Estimates, from a fitted model

For each compound: ML-estimated highest optical mode frequency [THz]; ML-estimated formation enthalpy [eV per atom]
tetragonal Cl4 O1 Tl6 (P4/mnc), 10, -0.93
As1 Br3 Sr3, 4.8, -2.13
B4 Gd1 O12 Sb3, 39, -2.37
Li0.1Ni0.9O, 15, -1.33
Ga2 K2 P1 S5, 16, -1.05
Y2Pt2O7, 21, -2.26
HfSi12, 14, -0.07
Bi1 F5 S1, 22, -1.97
Ca0.2La2Mg0.8SnO6, 20, -3.18
Ca2 Co1 Nb1 O6, 24, -2.81
Ti2V2Ni2O11, 28, -2.42
Cs2 Cu3 Lu1 O8, 21, -1.47
Ga6 Se11 Ta2, 9.4, -0.80
K1 N1 O1 Si1, 33, -1.96
Co1 Se2 Ti6, 10.0, -0.72
Cu1 Ho2 Mn1 O6, 19, -2.77